a-Ta₄₇Ga₄₃Te₁₀ (at.%); ML-r2SCAN+rVV10 (remark: a learned potential made the glass); ΔE_form: -0.04 eV/atom
a-Zr₇₉N₂₁ (at.%); ML-DFT (r2SCAN) (remark: a learned potential made the glass); ΔE_form: -0.64 eV/atom